Machine-learning estimates, not calculations

CaF2 [Fm-3m], N on F's site next to Na on Ca's site / ML-HSE06 / binding energy (positive if they attract) (N_F(+3) + Na_Ca(+1) → N_F–Na_Ca(+4)) 1.23 eV
indium gallium zinc oxide [No. 10], Na(i)-Y(Ga), ordered alloy / estimated HSE06 / binding energy (positive if they attract) (Fermi level at the valence band's top) 0.03 eV
4H-carborundum, O(C)-Cl(C) / ML-estimated HSE06 / binding energy (positive if they attract) (between neutral defects) 1.25 eV
C-type scandium sesquioxide, F(i)-Cu(i) / ML-predicted HSE06 / binding energy (positive if they attract) (Fermi level at mid-gap) 0.62 eV
zinc-blende SiGe [F-43m], Nb on Ge's site next to interstitial Cu, an ordered alloy / ML-predicted HSE06 / binding energy (positive if they attract) (Nb_Ge(0) + Cu_i(0) → Nb_Ge–Cu_i(0)) 0.97 eV
zinc-blende gallium monoarsenide, Sn(Ga)-La(Ga) / surrogate HSE06 / binding energy (positive if they attract) (between neutral defects) -0.01 eV
HfZrO4 [Pc], Fe on Zr's site next to Sr on Hf's site, an ordered alloy / estimated HSE06 / binding energy (positive if they attract) (Fe_Zr(-1) + Sr_Hf(-2) → Fe_Zr–Sr_Hf(-3)) -0.06 eV
w-aluminium nitride, Hf(Al)-As(N) / estimated HSE06 / binding energy (positive if they attract) (between neutral defects) 0.42 eV